These calculated values have been blurred a little, so none is exact.

We consider a pair made of the carbon self-interstitial and a magnesium atom occupying a silicon lattice site in 4H-silicon carbide (remark: Mg_Si–C_i(+2) can rearrange into a lower defect; Mg_Si–C_i can rearrange into a lower defect), for which the approximate DFT-r2SCAN binding energy of the complex (Mg_Si× + C_i•• ⇌ (Mg_Si–C_i)••, positive if bound) is about 2.03 eV.
Turning to a pair made of a nitrogen atom occupying an oxygen lattice site and a carbon atom occupying an oxygen lattice site in monoclinic ordered Hf0.5Zr0.5O2 (Pc, chemically ordered alloy) (remark: a level of C_O–N_O may be missing), the approximate PBE0 binding energy of the complex (C_O• + N_O′ ⇌ (C_O–N_O)×, positive if bound) amounts to 1.31 eV.
The binding energy of the complex (Mg_B′ + V_B′′′ ⇌ (Mg_B–V_B)′′′′, positive if bound) for a pair made of a boron vacancy and a magnesium atom occupying a boron lattice site in c-boron nitride (remark: Mg_B–v_B(-4) may not be converged; Mg_B–v_B can rearrange into a lower defect; v_B(-3) may not be converged), according to approximate PBE0, is about -1.9 eV.
The predicted binding energy of the complex (Hf_Si× + Hf_Si× ⇌ (Hf_Si–Hf_Si)×, positive if bound) for a pair made of a hafnium atom occupying a silicon lattice site and a hafnium atom occupying a silicon lattice site in α-quartz silica (P3221), using approximate DFT-HSE06, is -0.10 eV.
In the approximate DFT-r2SCAN description of Mg on Zn's site next to Zn on Ga's site in InGaZnO4 (P2/m, an ordered alloy), the binding energy of the complex (Mg_Zn× + Zn_Ga′ ⇌ (Mg_Zn–Zn_Ga)′, positive if bound) is about -0.17 eV.
Within the approximate DFT-HSE06 approximation, the binding energy of the complex (E_F at the CBM, positive if bound) for a pair made of a selenium atom occupying a sulfur lattice site and a fluorine atom occupying a sulfur lattice site in 2H-molybdenum disulfide (remark: F_S–Se_S(-1) has its parts in two layers) takes the value 0.6 eV.
Property: binding energy of the complex (Ga_Zr′ + V_O′ ⇌ (Ga_Zr–V_O)′′, positive if bound); system: a pair made of an oxygen vacancy and a gallium atom occupying a zirconium lattice site in m-zirconia; approximate DFT-r2SCAN value: 1.2 eV.
As for a pair made of a silicon atom occupying a hafnium lattice site and a nitrogen atom occupying an oxygen lattice site in monoclinic hafnium oxide (remark: N_O–Si_Hf(+5) can rearrange into a lower defect), the binding energy of the complex (N_O•••• + Si_Hf• ⇌ (N_O–Si_Hf)•••••, positive if bound) with approximate PBE0 comes out at about 2.06 eV.
The entry for interstitial O next to interstitial O in alpha-Al2O3 (R-3c) records the approximate PBE0 binding energy of the complex (O_i× + O_i• ⇌ (O_i–O_i)•, positive if bound) as 0.3 eV.
[approximate DFT-HSE06] The binding energy of the complex (Fermi level at the host's own trapped hole's level, positive if bound) for a pair made of a zirconium atom occupying a gallium lattice site and a fluorine atom occupying an oxygen lattice site in beta-gallium oxide (C2/m) is about -0.6 eV.
According to approximate DFT-HSE06, the binding energy of the complex (Cu_Ga′′ + Li_i• ⇌ (Cu_Ga–Li_i)′, positive if bound) for a pair made of lithium in an interstitial position and a copper atom occupying a gallium lattice site in gallium arsenide (GaAs) equals about 0.50 eV.
In approximate PBE0, the binding energy of the complex (F_O′ + O_N• ⇌ (F_O–O_N)×, positive if bound) associated with F on O's site next to O on N's site in Si2N2O (Cmc21) is about 2.04 eV.
Modelling a pair made of antimony on a lattice site and boron on a lattice site in germanium (Ge) with approximate DFT-HSE06, one finds that the binding energy of the complex (B_Ge′ + Sb_Ge• ⇌ (B_Ge–Sb_Ge)×, positive if bound) is 0.3 eV.
[approximate DFT-HSE06] The binding energy of the complex (N_O′ + N_O× ⇌ (N_O–N_O)′, positive if bound) for a pair made of a nitrogen atom occupying an oxygen lattice site and a nitrogen atom occupying an oxygen lattice site in zinc oxide (ZnO) is about 0.6 eV.
Within approximate PBE0, the binding energy of the complex (Si_Ga• + O_i′′ ⇌ (Si_Ga–O_i)′, positive if bound) for a pair made of the oxygen self-interstitial and a silicon atom occupying a gallium lattice site in beta-gallium oxide comes to about 1.21 eV.
Applied to a pair made of hydrogen in an interstitial position and a calcium atom occupying an aluminum lattice site in aluminum nitride (AlN), approximate DFT-r2SCAN gives the binding energy of the complex (Ca_Al× + H_i• ⇌ (Ca_Al–H_i)•, positive if bound) as 0.9 eV.
With approximate PBE0, the binding energy of the complex (B_Si× + Ga_Si′ ⇌ (B_Si–Ga_Si)′, positive if bound) for a pair made of a gallium atom occupying a silicon lattice site and a boron atom occupying a silicon lattice site in α-quartz silica is about 0.8 eV.
